Predictions of a model fitted to DFT for materials that may not exist

crystal, symmetry, case, theory, result
FeAu7, "Fm-3m, cubic", -, ML-r2SCAN, Im ε_inter at ħω = 1 eV 52.2
YGa3, "I4/mmm, tetragonal", -, ML-r2SCAN, luminous transmittance T_lum for a 10 nm thin film 11.8 %
HgMg2SeS2, "P-421m, tetragonal", -, ML-r2SCAN+rVV10, transverse sound velocity 1.97 km s⁻¹
Na2LiAgS2, "C2/c, monoclinic", -, ML-r2SCAN, CB1–CB2 separation 0.55 eV
La3NiSi2Sn3, "P-62m, hexagonal", -, ML-r2SCAN, Im ε_inter at ħω = 0.5 eV 48
CaZnTi2O6, "Pbca, orthorhombic", -, ML-r2SCAN shifted to the HSE06 gap, Abbe value 26.8
AgPTeO6, "P312, trigonal", -, ML-HSE06, predicted smallest valence-to-conduction band separation at the same k-point 2.67 eV
Mg5Ga, Amm2, -, ML-r2SCAN, Im ε_inter at ħω = 1.5 eV 32.9
Sb2OSe2, Ima2, -, ML-r2SCAN+rVV10, predicted minimum direct band gap with spin-orbit coupling 0.63 eV
Mn2FeCuO6, "P1, triclinic", -, ML-r2SCAN+U, Debye temperature θ_D from the average phonon frequency 709 K
Ba5Si2O8(SO4), "Pnma, orthorhombic", -, ML-r2SCAN, specific heat capacity at constant volume c_V (T = 298 K) 0.380 kJ/(kg K)
Ba(110) on VB(111), -, -, ML-r2SCAN+rVV10, metal–substrate distance 2.42 angstrom
TaNb2Sn, "P-4m2, tetragonal", -, ML-r2SCAN, absorptive part ε_2 of the complex permittivity for 633 nm light 25.3
TlLa2NiO6, P21/c, -, ML-r2SCAN+U, electron effective mass along the c axis 1.37 m₀
Ca3Ga2As4, "Pnnm, orthorhombic", 300 K, ML-r2SCAN+rVV10, median lifetime of the phonons responsible for heat conduction 8.8 ps
Hf3Cu2Al7, R-3m, -, ML-r2SCAN, elastic tensor component C33 251 GPa